# Properties predicted by machine learning for known or invented materials (not calculations)

triclinic BiNa₂As₂S₇ (space group P1)
functional: ML-r2SCAN shifted to the HSE06 gap with spin–orbit coupling
long-wavelength limit of the optical refractive index n∞: 2.54

trigonal CrMgTeO₆ (space group P3̄1c)
functional: ML-r2SCAN shifted to the HSE06 gap
long-wavelength limit of the optical refractive index n∞: 2.13

monoclinic C₁₁H₁₆Cl₂CuN₄ (space group P2)
functional: ML-r2SCAN+rVV10 shifted to the HSE06 gap
long-wavelength limit of the optical refractive index n∞: 1.70

monoclinic B₉H₁₀Br₂OSe (space group P2₁)
functional: ML-r2SCAN+rVV10 shifted to the HSE06 gap
long-wavelength limit of the optical refractive index n∞: 1.81